Values estimated by a neural network for real and hypothetical materials (not simulated directly):

## Li6NI3 in Ibca, C_N
ML-r²SCAN with HSE06 band edges results
remark: further charges may be stable
acceptor ionization energy (0/-): 2.51 eV

## Ba2Zn11 in I-43m
ML-DFT (r2SCAN) results
plasma frequency ωp: 3.60 eV

## In0.4375Al0.5625As0.625P0.375–In0.1875Al0.6875Ga0.125As heterointerface grown on InP(110)
ML-HSE06 + SOC results
remark: this method failed a lab check
ΔEc (In0.1875Al0.6875Ga0.125As relative to In0.4375Al0.5625As0.625P0.375): 0.04 eV

## Ti5N2 in C2/c
ML-DFT (r2SCAN) results
elastic shear modulus: 98 GPa

## tetragonal Ba2OTe(001) deposited on tetragonal Sr4As2O(001)
ML-r²SCAN+rVV10 results
remark: this method failed a lab check
interface separation energy: 0.58 J/m²

## La2Al3Cd4Co2 in P4/nmm
ML-DFT (r2SCAN) results
bulk modulus: 68 GPa

## ThNAt in P4/nmm, neutral N vacancy, N-rich
ML-DFT (r2SCAN) results
formation energy E_f: 4.55 eV

## AuCuS2 in C2/m, neutral S vacancy, S-rich
ML-DFT (r2SCAN) results
formation energy E_f: 1.38 eV

## CdSb2O6 in P-31m
ML-r²SCAN+rVV10 results
me*: 0.258 mₑ

## BaMg3Mn4O12 in R-3m
ML-DFT (r2SCAN) results
remark: without LO-TO splitting
highest phonon wavenumber at q = 0 (without LO–TO splitting): 729 cm^-1

## Ba4Mo2F in I4/mmm
ML-DFT (r2SCAN) results
formation energy per atom: -0.56 eV per atom

## VPtB3 in Cmcm
ML-DFT (r2SCAN) results
bulk modulus: 268 GPa

## AlNb2O4 in C2/m
ML-DFT (PBEsol) results
resistivity ρ at 300 K: 50 μΩ cm

## Nb(100)/1L ZrSe2 junction
ML-r²SCAN+rVV10 results
unrelaxed W_sep: 2.59 J/m²

## Ca3InSn3 in C2/m
ML-r²SCAN+rVV10 results
formation energy per atom: -0.64 eV per atom

## Ba4Pb3 in I-43d
ML-hybrid DFT (HSE06) results
estimated band gap: 0.00 eV